Estimates, from a fitted model

Columns: ML-estimated static dielectric constant; ML-estimated energy of formation [eV/at.]; ML-estimated band gap energy [electron volts]; ML-estimated electronic dielectric constant
Li₈ZrPb₁₀O₂₆, 22.1, -1.50, 2.30, 5.2
NaPS₂, 10.6, -0.72, 2.57, 4.75
K₂PtF₄, 5.4, -2.32, 2.81, 2.18
Na2Eu6SO13, 14.0, -3.01, 3.07, 3.83
orthorhombic AgNdNb₂O₇ (Pmc2₁), 38.2, -2.78, 3.19, 5.1
CeZrTaO6, 31.2, -3.59, 2.77, 4.33
Y₀.₇₄VBi₀.₂₆O₄, 18.4, -2.84, 2.90, 4.44
CaNa2Nb2O7, 34.6, -2.85, 3.73, 4.07
KBi₂NbO₆, 55, -1.98, 3.03, 5.00
Ba₄AlTaO₈, 18.8, -3.28, 4.25, 3.86
TlAsO₃, 14.1, -1.26, 3.67, 3.71
Mn₂Ta₂Zn₂O₉, 15.0, -2.52, 3.19, 4.19
Ni₂CuGe₂O₇, 9.6, -1.58, 2.95, 3.93
K₂MgO₄Ti, 8.5, -2.77, 4.90, 2.87
O₄Sc₂Zn, 13.3, -3.33, 5.06, 3.79
Cr₃Si₂O₈, 8.8, -2.66, 3.42, 3.89